Estimates for ideal, clean interfaces

Within surrogate r2SCAN+rVV10, Fm-3m Al(111) on P-31c Ti3O(0001) is found to have a work of separation of 3.61 J/m².
Within surrogate r2SCAN+rVV10, cubic trinickel silicide (110) covered by cubic Co$_{2}$MnSn(111) is found to have a work of separation of 4.82 J/m².
cubic TaRuSb(100) covered by cubic ScAuSn(100) was studied in surrogate r2SCAN+rVV10, where its work of separation equals 3.69 J/m².
CuZn(110) on Si-terminated ruthenium monosilicide (111) (caesium chloride type) was studied in surrogate r2SCAN+rVV10 (remark: this method has passed no lab check, and failed one on pairs that react), where its work of separation equals 2.63 J/m².
Within surrogate r2SCAN+rVV10, orthorhombic yttrium borate (100) covered by tetragonal Ta$_{3}$B$_{2}$(110) (remark: this method failed a lab check: work of separation) is found to have a work of separation of 1.82 J/m².
Within surrogate r2SCAN+rVV10, P63/m Nb3S4(10-10) on Fm-3m Fe3Si(111) is found to have a work of separation of 2.45 J/m².
Within surrogate r2SCAN+rVV10, trigonal thulium oxysulfide (01$\bar{1}$1) covered by trigonal Ho$_{2}$O$_{2}$Se(01$\bar{1}$1) is found to have a work of separation of 1.57 J/m².
cubic ErNiSb(110) covered by rhombohedral RbSmS$_{2}$(10$\bar{1}$4) was studied in surrogate r2SCAN+rVV10, where its work of separation equals 1.01 J/m².
Within surrogate r2SCAN+rVV10, P4/mmm TiAlN2(001) [rock salt (100)] on Pm-3m LaSn3(100) is found to have a work of separation of 1.5 J/m².
Within surrogate r2SCAN+rVV10, TiAl(101) on Ca-ended CaTiO3(010) (orthorhombic perovskite structure) (remark: this method failed a lab check: a work of adhesion's change between two substrates) is found to have a work of separation of 1.11 J/m².
Within surrogate r2SCAN+rVV10, tetragonal thorium oxyselenide (001) covered by hexagonal tungsten mononitride (0001) (remark: this method failed a lab check: work of separation) is found to have a work of separation of 1.64 J/m².
Pnma PtSi(011) on I-42m Cu2WS4(001) was studied in surrogate r2SCAN+rVV10 (remark: this method failed a lab check: work of separation), where its work of separation equals 0.56 J/m².
Within surrogate r2SCAN+rVV10, monoclinic barium bismuthate (111) covered by cubic lithium zinc nitride (110) is found to have a work of separation of 1.88 J/m².
cubic MgAg(100) covered by cubic neodymium monosulfide (100) was studied in surrogate r2SCAN+rVV10, where its work of separation equals 1.08 J/m².
Within surrogate r2SCAN+rVV10, cubic sodium fluoride (100) covered by tetragonal V$_{8}$N(100) (remark: this method failed a lab check: work of separation) is found to have a work of separation of 0.55 J/m².
gallium(010) on Mo-terminated trimolybdenum silicide (110) (A15 type) was studied in surrogate r2SCAN+rVV10 (remark: this method has passed no lab check, and failed one on pairs that react), where its work of separation equals 4.3 J/m².